Machine-learning estimates, not calculations

L12 ScRh3(110) on top of monoclinic Y2Si2O7(110) | estimated r2SCAN+rVV10 (remark: this method failed a lab check: work of separation) | work of separation: 1.3 J/m²